README: all listed values are machine-learned estimates of what the stated method would give and should not be cited as calculations or measurements. Some random noise has been added.

Note on an interface between amorphous Y2Zr2O7 and Si3Ge(001) containing the Hf interstitial (remark: an idealized interface; a learned potential made the glass): segregation energy per atom (most stable interface position minus a position inside the semiconductor) with estimated r2SCAN is -2.9 eV.
Next is one O atom in an interstitial position at the Hf (hcp)/Si(110) interface (remark: an idealized interface), where estimated r2SCAN puts the segregation energy (negative when the best interface site is more stable than a site inside the semiconductor) at -2.03 eV.
System: Na occupying one In site and a single Mn interstitial on neighbouring sites in crystalline InGaZnO4, with Ga and Zn ordered in rows; functional: estimated HSE06; pair binding strength (energy by which the neutral pair lies below its separate neutral constituents): 5.4 eV.
If estimated HSE06 is used for cuprite Cu2O with W at a site normally held by Cu sitting right next to the Fe_Cu substitutional defect, the resulting pair stabilization energy (energy saved by combining two neutral defects into a neutral complex) is 2.80 eV.
When a defect pair in quartz-type GeO2 with Sb substituting for Ge next to interstitial S is treated with estimated HSE06, the neutral binding energy (referenced to the two isolated neutral defects, positive if pairing is favoured) is 3.6 eV.
As for B occupying one Zr site and an extra Mn atom between lattice sites side by side in monoclinic ZrO2 (remark: all defects neutral), the defect-defect binding energy with estimated HSE06 comes out at about 5.2 eV.
With estimated HSE06, the neutral complex binding energy for the Si-on-B substitution next to an interstitial C atom in cubic BN is 2.7 eV.
The value we adopt for the estimated r2SCAN best-site segregation energy (interface minus semiconductor interior) of S on a host lattice site at the SiGe(001) face beneath a layer of In (remark: an idealized interface) is about -1.3 eV.
With estimated HSE06, the binding energy (cost of moving the two defects far apart, all species neutral) for the first-neighbour pair formed by the Fe_i defect and substitutional S on the Te site in CdTe (F-43m) is 0.48 eV.
Evaluating the relaxed work of separation (cost per unit area of detaching the film, with the impurity on the more favourable face) for the Ni(111)-on-β-gallia-type Al2O3(100) interface carrying Cl at a coverage of 1/3 ML (remark: not checked against measurements) with estimated r2SCAN gives 0.05 J/m².
For Au occupying one Ge site immediately neighbouring an extra Al atom between lattice sites in SiGe (remark: all defects neutral), estimated HSE06 gives the pairwise binding energy as 2.3 eV.
We consider the W_i defect at the interface of BaSi6 (relaxed from COD 8103027) on Si(001) (remark: an idealized interface), for which the estimated r2SCAN best-site segregation energy (interface minus semiconductor interior) is -1.0 eV.
We consider Rh(111) bonded to Ta-ended TaN(0001) (tungsten carbide structure) with N impurities at 9.6e14 cm⁻² in between (remark: not checked against measurements), for which the estimated r2SCAN work of separation (relaxed, with the impurity staying on whichever surface gives the lower energy) is about 2.35 J/m².
Q: What is the estimated HSE06 neutral-state binding energy for an extra F atom between lattice sites and Ru on the Ge sublattice in adjacent positions in the quartz-type GeO2 lattice? A: 2.89 eV.
System: a single Au interstitial immediately neighbouring a single Hf interstitial in GeO2 (P42/mnm); functional: estimated HSE06; defect binding energy (pair and separate parts all uncharged, positive means bound): 0.65 eV.
The segregation energy (final minus initial energy as the dopant leaves the semiconductor interior for the best interface site) for Se on the Si sublattice placed at the Rh2Si-on-SiGe(001) interface (remark: an idealized interface), according to estimated r2SCAN, is about -1.85 eV.
[estimated HSE06] The defect-defect binding energy for Au substituting for Ga next to substitutional P on the Sb site in zinc-blende GaSb (remark: all defects neutral) is 0.5 eV.
